Output of a DFT surrogate for known or invented materials (not calculations):

amorphous Pb0.6Ta0.33Ni0.07; ML-r2SCAN (remark: a learned potential made the glass; the modulus is about 15% above a fully relaxed glass's); E-modulus 47 GPa
amorphous Si–C–N (35 at.% Si, 9 at.% C and 56 at.% N, 3.097 g/cm3); ML-r2SCAN+rVV10 (remark: a learned potential made the glass); E-modulus 286 GPa
amorphous Ta75Co25 oxide; ML-r2SCAN+rVV10 (remark: a learned potential made the glass); E-modulus 93 GPa
amorphous ZrHfAlSrOxNy (Zr:Hf:Al:Sr = 46:41:11:2, O:N = 68:32); ML-r2SCAN+rVV10 (remark: a learned potential made the glass); E-modulus 151 GPa
amorphous SiCaOxNy (Si:Ca = 64:36, O:N = 63:37); ML-r2SCAN+rVV10 (remark: a learned potential made the glass); E-modulus 105 GPa
amorphous N96Sr4 oxide; ML-r2SCAN+rVV10 (remark: a learned potential made the glass); E-modulus 37 GPa
amorphous Fe38Co24P27Si11; ML-r2SCAN (remark: a learned potential made the glass; the modulus is about 15% above a fully relaxed glass's); E-modulus 170 GPa
amorphous Te0.46B0.44Ti0.1O1.78; ML-r2SCAN+rVV10 (remark: a learned potential made the glass); E-modulus 49 GPa
amorphous Mg50Si50 oxynitride with 26% N; ML-r2SCAN+rVV10 (remark: a learned potential made the glass); E-modulus 128 GPa
amorphous HfZrOxNy (Hf:Zr = 59:41, O:N = 59:41); ML-r2SCAN+rVV10 (remark: a learned potential made the glass); E-modulus 158 GPa
amorphous Hf0.55Zr0.31Y0.14O1.93; ML-r2SCAN+rVV10 (remark: a learned potential made the glass); E-modulus 142 GPa
amorphous AlSiOxNy (Al:Si = 55:45, O:N = 51:49); ML-r2SCAN+rVV10 (remark: a learned potential made the glass); E-modulus 185 GPa
amorphous B62N38 oxynitride with 5% N; ML-r2SCAN+rVV10 (remark: a learned potential made the glass); E-modulus 39 GPa
amorphous Ta0.55Sr0.31B0.14O1.895; ML-r2SCAN+rVV10 (remark: a learned potential made the glass); E-modulus 69 GPa
amorphous SiZrOxNy (Si:Zr = 91:9, O:N = 69:31); ML-r2SCAN+rVV10 (remark: a learned potential made the glass); E-modulus 117 GPa
amorphous Al0.52In0.19Te0.29; ML-r2SCAN+rVV10 (remark: a learned potential made the glass); E-modulus 49 GPa
amorphous Ga66Sn34 oxide; ML-r2SCAN+rVV10 (remark: a learned potential made the glass); E-modulus 128 GPa
amorphous Nb0.62Co0.26Ta0.12; ML-r2SCAN (remark: a learned potential made the glass; the modulus is about 15% above a fully relaxed glass's); E-modulus 122 GPa
amorphous Ge0.05Te0.48S0.47; ML-r2SCAN+rVV10 (remark: a learned potential made the glass); E-modulus 17 GPa
amorphous Cu0.22B0.33N0.45 (2.027 g/cm3); ML-r2SCAN+rVV10 (remark: a learned potential made the glass); E-modulus 125 GPa
amorphous Ga0.73Zr0.14Ba0.07Si0.06O1.565; ML-r2SCAN+rVV10 (remark: a learned potential made the glass); E-modulus 101 GPa
amorphous Fe0.86Si0.03B0.11; ML-r2SCAN (remark: a learned potential made the glass; the modulus is about 15% above a fully relaxed glass's); E-modulus 157 GPa
amorphous Zr0.41W0.25Ni0.21Mg0.13; ML-r2SCAN (remark: a learned potential made the glass; the modulus is about 15% above a fully relaxed glass's); E-modulus 91 GPa
amorphous Hf0.41Mg0.41Si0.1Al0.08O1.55; ML-r2SCAN+rVV10 (remark: a learned potential made the glass); E-modulus 134 GPa
amorphous HfLaAlOxNy (Hf:La:Al = 65:30:5, O:N = 64:36); ML-r2SCAN+rVV10 (remark: a learned potential made the glass); E-modulus 122 GPa
amorphous AlSiTiOxNy (Al:Si:Ti = 70:17:13, O:N = 50:50); ML-r2SCAN+rVV10 (remark: a learned potential made the glass); E-modulus 186 GPa
amorphous Hf0.63Al0.21Ti0.16O1.895; ML-r2SCAN+rVV10 (remark: a learned potential made the glass); E-modulus 149 GPa
amorphous Ge0.25Te0.65Se0.1; ML-r2SCAN+rVV10 (remark: a learned potential made the glass); E-modulus 19 GPa
amorphous SiBaNbOxNy (Si:Ba:Nb = 61:21:18, O:N = 86:14); ML-r2SCAN+rVV10 (remark: a learned potential made the glass); E-modulus 68 GPa
amorphous Si0.76Ge0.24O2; ML-r2SCAN+rVV10 (remark: a learned potential made the glass); E-modulus 62 GPa
amorphous Hf62Si19Mg13Al6 oxynitride with 44% N; ML-r2SCAN+rVV10 (remark: a learned potential made the glass); E-modulus 155 GPa
amorphous As25Ge9Te47S19; ML-r2SCAN+rVV10 (remark: a learned potential made the glass); E-modulus 19 GPa